fwiw the ML-estimated incompressibility of CeFeSi3 is 100 GPa

fwiw the ML-estimated fundamental band gap of Ba1 Ge1 Hg1 S4 is 3.1 eV

fwiw the ML-estimated refractive index n of Y3CBr5 is 2.18

fwiw the ML-estimated fundamental band gap of Te0.78Se0.22 is 0.72 eV

fwiw the ML-estimated second-order elastic constant C12 of Li3 P4 Y3 is 24.4 GPa

fwiw the ML-estimated refractive index n of Bi1 H3 is 2.80

fwiw the ML-estimated total thermal conductivity of Na1 Ni1 Sb1 is 230 W/(m K)

fwiw the ML-estimated high-frequency relative permittivity of Tl0.85Rb0.15InS2 is 5.8

fwiw the ML-estimated formation energy of N2 Na2 Zr1 is -0.97 eV/atom

fwiw the ML-estimated incompressibility of S1 Te1 is 13 GPa

fwiw the ML-estimated formation energy of Yb4PrFeOs4O17 is -2.30 eV/atom

fwiw the ML-estimated fundamental band gap of As2 Ca3 is 1.6 eV